Estimated by a model fitted to DFT

ML-r²SCAN+rVV10 run on CoAl(110)/Sr2TiO4(001) (remark: this method failed a lab check: a work of adhesion's change between two substrates) finished: work of separation = 0.94 J/m^2
ML-r²SCAN+rVV10 run on Na2PtO2(001)/AlGaAs2(100) [zincblende (110)] junction finished: work of separation = 0.38 J/m^2
ML-r²SCAN+rVV10 run on Al3Sc(111)/Mg-terminated KMgF3(001) (remark: this method failed a lab check: a work of adhesion's change between two substrates) finished: work of separation = 0.57 J/m^2
ML-r²SCAN+rVV10 run on Cu3Sn(100)/RbHoSe2(10-14) junction (remark: this method failed a lab check: work of separation) finished: work of separation = 0.65 J/m^2
ML-r²SCAN+rVV10 run on NbIr3(100)/ScSi(001) junction finished: work of separation = 4.85 J/m^2
ML-r²SCAN+rVV10 run on InGaSb2(112) [zincblende (110)]/ZrSiO4(110) junction finished: work of separation = 0.42 J/m^2
ML-r²SCAN+rVV10 run on Ta5Si3(101)/Pd2B(101) junction finished: work of separation = 4.19 J/m^2
ML-r²SCAN+rVV10 run on LuS(100)/Pb(100) junction finished: work of separation = 0.94 J/m^2